Estimates for ideal, clean interfaces

{"compound": "Fm-3m HfO2(110) on Fdd2 Ag2O3(010)", "method": "ML-estimated r²SCAN+rVV10", "interface separation energy [J/m²]": 2.5}
{"compound": "W(110)/B-terminated YB₂(0001) (aluminium diboride type)", "method": "ML-estimated r²SCAN+rVV10", "remark": "this method has passed no lab check, and failed one on pairs that react", "work of interfacial separation per unit area [J/m²]": 6.5}
{"compound": "Cu₂CdGeSe₄(001) grown on ZnGa₂Te₄(001)", "method": "ML-estimated r²SCAN+rVV10", "interface separation energy [J/m²]": 0.7}
{"compound": "Ta₃S₂(010) grown on BiAlO₃(112̄0)", "method": "ML-estimated r²SCAN+rVV10", "remark": "this method failed a lab check: work of separation", "interface separation energy [J/m²]": 1.2}
{"compound": "YGa₂(0001) grown on tetragonal BaTiO₃(110)", "method": "ML-estimated r²SCAN+rVV10", "remark": "this method failed a lab check: work of separation", "interface separation energy [J/m²]": 2}
{"compound": "ScB₂(101̄1) grown on V₃Ge(110)", "method": "ML-estimated r²SCAN+rVV10", "interface separation energy [J/m²]": 4.2}
{"compound": "InPO₄(011) grown on SrWO₄(001)", "method": "ML-estimated r²SCAN+rVV10", "interface separation energy [J/m²]": 1.2}
{"compound": "ScB₂(0001) grown on RbLaO₂(0001)", "method": "ML-estimated r²SCAN+rVV10", "remark": "this method failed a lab check: work of separation", "interface separation energy [J/m²]": 0.8}
{"compound": "MgI₂(0001) grown on ZnF₂(101)", "method": "ML-estimated r²SCAN+rVV10", "interface separation energy [J/m²]": 0.3}
{"compound": "MgCu₂(100) grown on ScGe(010)", "method": "ML-estimated r²SCAN+rVV10", "interface separation energy [J/m²]": 2}
{"compound": "Ir(111)/ThO₂(111) (fluorite type)", "method": "ML-estimated r²SCAN+rVV10", "remark": "this method failed a lab check: a work of adhesion's change between two substrates", "work of interfacial separation per unit area [J/m²]": 1.3}
{"compound": "Sr₄As₂O(110) grown on Cs₂P₃(111)", "method": "ML-estimated r²SCAN+rVV10", "interface separation energy [J/m²]": 0.5}
{"compound": "Pm-3m Ca3SnO(100) on Fm-3m TbN(100)", "method": "ML-estimated r²SCAN+rVV10", "interface separation energy [J/m²]": 1}
{"compound": "Cs(111) grown on YCu₅(0001)", "method": "ML-estimated r²SCAN+rVV10", "interface separation energy [J/m²]": 0.9}
{"compound": "Ti₃AlC₂(0001) grown on HfRu(111)", "method": "ML-estimated r²SCAN+rVV10", "interface separation energy [J/m²]": 4.6}
{"compound": "Ir(001) on IrO2(100) (rutile structure)", "method": "ML-estimated r²SCAN+rVV10", "remark": "this method has passed no lab check, and failed one on pairs that react", "work of interfacial separation per unit area [J/m²]": 3.5}
{"compound": "Ba₄Ta₂O₉(0001) grown on Cu₂O(111)", "method": "ML-estimated r²SCAN+rVV10", "interface separation energy [J/m²]": 0.7}
{"compound": "TiTe₂(0001) grown on MgTiO₃(0001)", "method": "ML-estimated r²SCAN+rVV10", "remark": "this method failed a lab check: work of separation", "interface separation energy [J/m²]": 0.4}
{"compound": "ScS(100) grown on Tc(101̄0)", "method": "ML-estimated r²SCAN+rVV10", "interface separation energy [J/m²]": 2.5}
{"compound": "NdCd(100) grown on Pt(111)", "method": "ML-estimated r²SCAN+rVV10", "interface separation energy [J/m²]": 4.6}
{"compound": "Co₂Si(001) grown on NbPd₃(101)", "method": "ML-estimated r²SCAN+rVV10", "interface separation energy [J/m²]": 5.2}
{"compound": "P-6m2 WN(10-10) on Imm2 Cu2SnTe3(010)", "method": "ML-estimated r²SCAN+rVV10", "interface separation energy [J/m²]": 0.7}
{"compound": "W(110) on Ni2Si(100) (Co2Si structure)", "method": "ML-estimated r²SCAN+rVV10", "remark": "this method has passed no lab check, and failed one on pairs that react", "work of interfacial separation per unit area [J/m²]": 4.4}
{"compound": "CoPt(001) grown on MgSiN₂(100)", "method": "ML-estimated r²SCAN+rVV10", "remark": "this method failed a lab check: work of separation", "interface separation energy [J/m²]": 2.7}
{"compound": "Ac(111) grown on Nb₄O₅(201)", "method": "ML-estimated r²SCAN+rVV10", "interface separation energy [J/m²]": 2.1}
{"compound": "Ti₃AlN(100) grown on Ca₄As₂O(001)", "method": "ML-estimated r²SCAN+rVV10", "remark": "this method failed a lab check: work of separation", "interface separation energy [J/m²]": 1.1}
{"compound": "WSi₂(001) grown on cubic La₂O₃(110)", "method": "ML-estimated r²SCAN+rVV10", "remark": "this method failed a lab check: work of separation", "interface separation energy [J/m²]": 1.5}
{"compound": "P4/mbm Mo3B2(100) on Pm-3m ScAl3(110)", "method": "ML-estimated r²SCAN+rVV10", "interface separation energy [J/m²]": 4}
{"compound": "F-43m ZnSe(111)A on F-43m GaAs(111)A", "method": "ML-estimated r²SCAN+rVV10", "interface separation energy [J/m²]": 0.9}
{"compound": "BiPO₄(101̄0) grown on TiO₂(100) [P4₂/mnm]", "method": "ML-estimated r²SCAN+rVV10", "interface separation energy [J/m²]": 0.8}
{"compound": "P63/mmc Co(0001) on Cmce Ga(100)", "method": "ML-estimated r²SCAN+rVV10", "interface separation energy [J/m²]": 3.2}
{"compound": "CuAu(110) grown on TiB₂(0001)", "method": "ML-estimated r²SCAN+rVV10", "interface separation energy [J/m²]": 4.6}